Task: estimate the ML-r²SCAN result for the (Pd_Sn + Sn_Pd) defect complex in HP-SnPdLa (charge: 0).
Answer: energy to exchange two nearby atoms 1.42 eV

Task: estimate the ML-r²SCAN result for NdNaO2 [R-3m].
Answer: mean electron effective mass 0.73 electron masses

Q: What does ML-r²SCAN+rVV10 give for amorphous Si83Ca17 oxynitride with 58% N (remark: a learned potential made the glass)?
A: The Young's modulus is 148 GPa.

Q: What does ML-r²SCAN give for SrK4SeS2 (1 0 -2) [P2_1/c]?
A: The surface energy is 0.27 J/m².

Q: What does ML-r²SCAN+rVV10 give for MgOxNy glass (N/(N+O) = 0.66) (remark: a learned potential made the glass)?
A: The Young's modulus is 108 GPa.

Q: What does ML-r²SCAN give for Ni14FeTi [P4/mmm]?
A: The plasma frequency is 3.84 eV.

Q: What does ML-HSE06 with spin–orbit coupling give for the junction between In0.0625Al0.5Ga0.4375As and Al0.625In0.375P grown on AlAs(001) (remark: this method failed a lab check)?
A: The hole barrier from the first layer into the second is 0.54 eV.

Q: What does ML-r²SCAN with HSE06 band edges give for V on Si's site in Si [Fd-3m] (in the growth that favours it most) (remark: further charges may be stable)?
A: The formation energy with Fermi level in mid gap is 3.31 eV.

Q: What does ML-r²SCAN+rVV10 give for TeO3(01-12) covered by FeP2(010) (remark: this method failed a lab check)?
A: The work of separation is 3.70 J/m².

Q: What does ML-RPBE give for Rh2MgAs (2 1 1) [P4/mmm]?
A: The adsorption energy of N by RPBE is 0.55 eV.

Task: estimate the ML-HSE result for F on Se's site in RhPSe [P213] (remark: further charges may be stable).
Answer: transition level above valence band (+1/0) 1.54 eV

Q: What does ML-DD-RSH-CAM with spin-orbit coupling give for CdGd2Se4 [Fd-3m]?
A: The estimated band gap is 1.72 eV.

Task: estimate the ML-r²SCAN+rVV10 result for BrRhF6 [P-1] (remark: without LO-TO splitting).
Answer: highest zone-center phonon frequency 631 cm⁻¹

Task: estimate the ML-r²SCAN+rVV10 result for Au(111) bonded to Bi2O3(−101) (remark: this method failed a lab check).
Answer: work of separation 0.64 J/m²

Task: estimate the ML-HSE06 with spin–orbit coupling result for Ge/In0.5Al0.5P on In0.25Ga0.75As(001) (remark: this method failed a lab check).
Answer: hole barrier from the first layer into the second 1.29 eV

Q: What does ML-r²SCAN, quasi-harmonic to first order give for AlIr4Ta3 [P4/mmm]?
A: The mean linear thermal expansion at 300 K by r2SCAN is 7.1 10⁻⁶/K.